Rough figures, taken from calculations and perturbed at random

alpha-quartz SiO2, empty O lattice site directly beside C at a site normally held by O by approximate HSE06 (remark: C_O–v_O(-2) has rearranged away from the named sites) -> binding energy evaluated at the conduction band's bottom 1.13 eV